According to ML-DFT-r2SCAN, a-HfLaAlON (26.1 at.% Hf, 8.6 at.% La, 2.6 at.% Al, 50.2 at.% O and 12.5 at.% N) (remark: a learned potential made the glass) has an ε(0) of 21.8.

According to ML-HSE06+SOC, Al0.375Ga0.625As/Al0.25Ga0.75As on GaAs(001) (remark: this method failed a lab check) has an E_v(Al₀.₃₇₅Ga₀.₆₂₅As) - E_v(Al₀.₂₅Ga₀.₇₅As) of -0.07 eV.

At the ML-DFT-PBEsol level, the Sn₂Y(101) surface (space group Cmcm, No. 63) shows a surface energy per unit area of 0.97 J/m2.

At the ML-r2SCAN+rVV10 with HSE06 band edges level, a Ni(111) contact to ML BiOI (remark: this method failed a lab check) shows an electron injection barrier of -0.56 eV.

According to ML-DFT-r2SCAN, MgNa₃S₈ (space group I4/m, No. 87) has a ΔH_f of -0.75 eV/atom.

According to ML-r2SCAN+rVV10, SiAs₂S₅ (space group P2₁2₁2₁, No. 19) has a shear elastic modulus of 8.8 GPa.

At the ML-DFT-r2SCAN level, InNaO (space group C2/m, No. 12) shows an average linear thermal expansion coefficient at room temperature of 21.9 ppm/°C.

At the ML-r2SCAN+rVV10 level, Fm-3m Cu(111) on R-3m LiCoO2(10-14) (remark: this method failed a lab check) shows a W_sep of 1.54 J/m2.